Machine-learning estimates, not calculations

Compound	Space group	System	Theory	Result
theta-Al2O3	C2/m	Ga on Al's site next to interstitial vanadium (V, which isn't a vacancy)	surrogate hybrid DFT (HSE06)	binding energy E_b for neutral defects (isolated defects minus complex) 0.33 eV
monoclinic HfO2	-	Lu at a site normally held by Hf directly beside the Al-on-Hf substitution	ML-HSE06	binding energy with pair and constituents neutral 1.52 eV
silicon	-	nearest-neighbour pair of the Co_i defect and C at an interstitial site	estimated HSE06	binding energy (positive if they attract) (C_i(0) + Co_i(+1) → C_i–Co_i(+1)) 0.99 eV
hexagonal GaN	-	first-neighbour pair formed by As at a site normally held by N and interstitial Fe	ML-predicted HSE06	binding energy (positive if they attract) (As_N(+1) + Fe_i(+2) → As_N–Fe_i(+3)) 0.27 eV
wurtzite AlN	-	nearest-neighbor pair of a Fe_i interstitial and an O atom occupying a N site	ML-estimated HSE06	binding energy (positive if they attract) (O_N(+1) + Fe_i(0) → O_N–Fe_i(+1)) 0.3 eV
4H-SiC	P63mc	O_C-Sc_Si pair	surrogate HSE06	binding energy (positive if they attract) (O_C(+2) + Sc_Si(-1) → O_C–Sc_Si(+1)) 2.41 eV